Neural-network predictions for possibly hypothetical materials (not simulated directly).

ML-r2SCAN+rVV10 gives a film of RuAl(110) on TiO2-terminated cubic perovskite-structured SrTiO₃(001) (remark: this method failed a lab check) an interfacial cleavage energy of 1.71 J/m².
ML-hybrid DFT (HSE06) predicts that Mg₂SiO₄ (space group C2) has a low-frequency dielectric constant of 7.0.
ML-DFT (r2SCAN) gives ordered MgMnTe₀.₅S₁.₅ (space group R3m) a shear modulus of 16.9 GPa.
ML-hybrid DFT (HSE06) predicts that Ni_Be in BeGeAsP (space group I2₁2₁2₁) (remark: further charges may be stable) has a (0/+1) CTL above the VBM of 0.05 eV.
an ML model of a dielectric-dependent hybrid+SOC gives the β-(InₓGa₁₋ₓ)₂O₃ (x = 0.125)/β-AlₓIn₁₋ₓGaO₃ (x = 0.5) interface, (010) orientation, at the in-plane lattice constant of β-Al₀.₇₅In₀.₂₅GaO₃ (remark: this method failed a lab check) an electron barrier from β-In₀.₂₅Ga₁.₇₅O₃ into β-Al₀.₅In₀.₅GaO₃ of 0.13 eV.
ML-r2SCAN+rVV10 with HSE06 band edges predicts that Ti_Ga in ordered Al₁.₆Ga₂.₄HgSb₄S (space group C2/m) (defect formation energy minimized over growth conditions) (remark: further charges may be stable) has an energy of defect formation with the Fermi level at the gap centre of 1.95 eV.
ML-r2SCAN with HSE06's shift predicts that a-Sn₁₈.₂In₉.₁Y₉.₁O₆₃.₆ (remark: a learned potential made the glass; this method failed a lab check) has a predicted Tauc band gap of 2.81 eV.
ML-DFT (r2SCAN) gives CaGa₃Cl₆F₅ (space group P6₃/m) a predicted E_gap of 4.74 eV.
ML-r2SCAN+D3 predicts that amorphous germanium-arsenic-tellurium (55 at.% Ge, 24 at.% As and 21 at.% Te) (remark: a learned potential made the glass) has a form. energy of 0.05 eV atom⁻¹.
ML-DFT (r2SCAN) gives Li4CuTaO6 (space group C2) a m_e* of 12.1 m_e.
ML-DFT (r2SCAN) predicts that the (001) surface of Ca16CrSi7O32 (space group P1) has a surface energy γ of 1.00 J/m².
ML-RPBE gives the (100) face of LaRh₂Si₂ (space group P4/nmm) a hydrogen adsorption energy calculated with the RPBE functional of -0.46 eV.